# Values estimated by a neural network for known or invented materials (not first-principles results)

With ML-r2SCAN meta-GGA, we obtain for the Ca-K-Zn-Ru compound CaKZnRu₅ (Imm2, #44) an incompressibility of 86 GPa.